About these data: all values are estimated by a machine-learned model of the named method and are neither calculated nor measured. Some random noise has been added.

In this work, the work of separation after relaxation for Ba(110) bonded to Ta2C(01-11) with Al at a dose of 1.0e15 cm^-2 in between (remark: not checked against measurements) at the ML-estimated DFT-r2SCAN level is 1.8 J m⁻².
For the segregation energy (energy change on moving the dopant from inside the semiconductor to its most stable interface site) of one Ti atom in an interstitial position located at the Ge(110)/RhSi boundary (remark: an idealized interface), ML-estimated DFT-r2SCAN yields -2.9 eV.
Evaluating the relaxed film-substrate work of separation for the Pd(111)/ZnWO4(010) boundary decorated with Si at 5.8 atoms per nm² (remark: this method failed a lab check: a work of adhesion's change between two substrates) with ML-estimated r2SCAN+rVV10 gives about 0.86 J m⁻².
For Fe on Zr's site next to Mo on Zr's site in ZrSiO4 (I41/amd), ML-estimated DFT-HSE06 gives the E$_{bind}$ (positive = bound) for neutral defects as 2.2 eV.
Modelling the Ta(110)-on-corundum-structured Al2O3(11-20) interface carrying C at 0.80 monolayer coverage (remark: this method failed a lab check: a work of adhesion's change between two substrates) with ML-estimated r2SCAN+rVV10, one finds that the relaxed separation work is 1.7 J m⁻².
What does ML-estimated r2SCAN+rVV10 give for the separation energy per unit area (after relaxation, impurity kept on the side that minimizes the energy) of Sn(100) bonded to Ga-terminated Ti2GaC(0001) with a sheet density of 4.1e14 Cl atoms per cm² in between (remark: this method has passed no lab check, and failed one on pairs that react)? 0.57 J m⁻².
The ML-estimated DFT-r2SCAN number for the work of separation after relaxation of a film of Sn(100) on ZrN(110) with F impurities at 1.0e15 cm⁻² at the interface (remark: not checked against measurements) is 0.1 J m⁻².
For the Y–S complex (Y_{Ga}–S_{i}) in wurtzite gallium mononitride (P63mc, hexagonal), the association energy for neutral pair from neutral constituents (> 0 is attractive) expected from ML-estimated DFT-HSE06 is about 1.0 eV.
The ML-estimated DFT-r2SCAN data give the minimum segregation energy (interface minus semiconductor interior, at the most favourable site) for a single Nb interstitial placed at the VGe2-on-Si(110) interface (remark: an idealized interface) as -2.61 eV.
Here the binding energy (positive if they attract) (between neutral defects) for Sb on Si's site next to interstitial Ag in 3C-SiC (F-43m) is given by ML-estimated DFT-HSE06 as 0.65 eV.
Our ML-estimated DFT-HSE06 estimate of the binding energy (positive if they attract) (between neutral defects) for a silver–zirconium defect pair (Ag_{i}–Zr_{i}) in wurtzite aluminium nitride is 0.9 eV.
The value we adopt for the ML-estimated r2SCAN+rVV10 work of separation after relaxation of the interface between Zn(0001) and SrMoO4(001) containing 5.7 O atoms per square nanometre (remark: this method failed a lab check: a work of adhesion's change between two substrates) is about 0.7 J m⁻².
ML-estimated DFT-HSE06 puts the binding energy of the complex (isolated defects minus complex) for neutral defects for the Bi_In–Si_P pair in zinc blende InP (F-43m) at about 1.8 eV.
